Estimates from a network trained on simulations for materials that may not exist (not simulated directly)

Formula & Functional & Unrelaxed work of separation W$_{sep}$ [J m⁻²] \\
\hline
Ir (111)/1L-PdSe$_2$ junction & ML-r2SCAN+rVV10 & 2.70 \\
Td-MoTe$_2$/1L-WS$_2$ junction & ML-r2SCAN+rVV10 & 0.26 \\
1T-TaSe$_2$/1L-GeS junction & ML-r2SCAN+rVV10 & 0.32 \\
monolayer MoSi2N4 on Re(0001) & ML-r2SCAN+rVV10 & 0.48 \\